Estimates from a network trained on simulations for known or invented materials (not calculations).

ML-DFT-HSE06 predicts that a Si-for-Nb substitution in Ba2Nb2O7 in Cmc21 (remark: further charges may be stable) has a (0/-) defect level above the top of the valence band of 1.3 eV.

ML-DD-RSH-CAM gives Ta on Mo's site in Cu2MoO4 in Fddd (remark: further charges may be stable) a (0/-) defect level above the top of the valence band of 1.7 eV.